Machine-learning estimates, not calculations

| crystal | symmetry | system | functional | remark | result |
|---|---|---|---|---|---|
| 3C-SiC | F-43m | Be on Si's site next to N on C's site | ML-estimated hybrid DFT (HSE06) | shallow levels aren't counted | (-/0) charge transition level above the VBM 0.6 eV |
| Si | - | manganese–scandium complex (Mnᵢ–Sc_Si) | surrogate hybrid DFT (HSE06) | shallow levels aren't counted | (0/+) charge transition level above the VBM 0.84 eV |
| HfO₂ | Pca2₁, orthorhombic | vacancy–manganese complex (V_O–Mn_Hf) | ML-predicted hybrid DFT (HSE06) | shallow levels aren't counted | (+/2+) charge transition level above the VBM 1.56 eV |
| beta-Ga2O3 | C2/m | interstitial Ni next to interstitial vanadium (V, which isn't a vacancy) | estimated hybrid DFT (HSE06) | shallow levels aren't counted | (2+/3+) charge transition level above the VBM 2.56 eV |
| monoclinic ZrO2 | P21/c | Ca on Zr's site next to W on Zr's site | ML-predicted hybrid DFT (HSE06) | shallow levels aren't counted | (0/2+) charge transition level above the VBM 0.88 eV |